Neural-network predictions for known or invented materials:

With ML-r2SCAN+U, we obtain for monoclinic CuCOF4 (Cc, #9) a magnetisation of 0.037 T.
Calculations on orthorhombic Zr4PtAl4 (Amm2, #38) with ML-r2SCAN yield a cohesive energy of 5.42 eV/atom.
With ML-r2SCAN, we obtain for Sc5MnAl5Si4 (R-3m) a density of 3.41 g/cm³.
With ML-r2SCAN, we obtain for Zr2N (Pnnm) a states at the Fermi level of 0.487 per eV per atom.
Calculations on triclinic Sr8Mg3N7 (P1, #1) with ML-r2SCAN yield a reflectance (633 nm) of 19.9 %.
Calculations on tetragonal CaCu3Ga4 (P4/mmm, #123) with ML-r2SCAN yield a highest plasma frequency of 7.64 eV.
Calculations on orthorhombic Sr2YGaS5 (Cmc2_1, #36) with ML-r2SCAN yield a vibrational free energy (1000 K) of -373 meV/atom.
Calculations on trigonal ZrW2N2 (P-3m1, #164) with ML-r2SCAN yield a wavelength (dip in reflectance) of 509 nm.
With ML-r2SCAN+rVV10, we obtain for monoclinic SrLaAuNi3 (P2_1/m, #11) a density of 8.18 g/cm³.
Calculations on a Ge0.9375Si0.0625/Ge0.84375Si0.15625 heterostructure grown on Ge(001) with ML-HSE06 with spin–orbit coupling yield an estimated second layer's gap of 0.82 eV.
Calculations on the hexagonal WS2(0001)/cubic Bi2Sn2O7(110) interface with ML-r2SCAN+rVV10 with HSE06 band edges yield a conduction offset (film less substrate) of -0.56 eV.
With ML-r2SCAN, we obtain for the (010) surface of SrY4Mg3O10 (C2/m) (from the bulk band edges) an electron affinity of 0.76 eV.